Within ML-r²SCAN, Zr2Nb6In [I4/mmm] is found to have a resistivity ρ at 300 K of 65 micro-ohm cm.
Within ML-r²SCAN, the Ta-In-Ir compound Ta6InIr2 [No. 164] is found to have a resistivity ρ at 300 K of 46 micro-ohm cm.
Within ML-GGA-PBEsol, the Sr-Y-In-Ir compound Sr6Y2In8Ir [No. 141] is found to have a resistivity ρ at 300 K of 96 micro-ohm cm.
Within ML-r²SCAN, PtCu4Ga3La3Sr [No. 44] is found to have a resistivity ρ at 300 K of 89 micro-ohm cm.
Within ML-r²SCAN, RhCu3In2ZrHf [No. 81] is found to have a resistivity ρ at 300 K of 45 micro-ohm cm.
In2Y6Ca3NO2 [No. 1] was studied in ML-r²SCAN, where its resistivity ρ at 300 K equals 71 micro-ohm cm.
Within ML-GGA-PBEsol, Sc2CAs [P63/mmc] is found to have a resistivity ρ at 300 K of 22 micro-ohm cm.
the Ir-Pt compound Ir4Pt5 [No. 139] was studied in ML-r²SCAN, where its resistivity ρ at 300 K equals 14 micro-ohm cm.
Within ML-r²SCAN, the Co-Pd-Cu compound Co2Pd9Cu [No. 123] is found to have a resistivity ρ at 300 K of 8 micro-ohm cm.
the Zn-La-Hg compound ZnLaHg2 [No. 62] was studied in ML-r²SCAN, where its resistivity ρ at 300 K equals 83 micro-ohm cm.
lanthanum iridium sulfide (La6IrS5) [No. 12] was studied in ML-GGA-PBEsol, where its resistivity ρ at 300 K equals 111 micro-ohm cm.
Within ML-r²SCAN, scandium zirconium sulfide (Sc3ZrS2) [No. 164] is found to have a resistivity ρ at 300 K of 85 micro-ohm cm.